# Neural-network predictions for real and hypothetical materials (not simulated directly)

We ran ML-r2SCAN+rVV10 on C₈H₈Cl₂N₄O₂Re (C2/c, monoclinic) and found that its density is 2.62 g/cm³.

When Ga₄Si₃Sr₂Zn (P4̄m2, tetragonal) is calculated with ML-r2SCAN meta-GGA, the density is 4.95 g/cm³.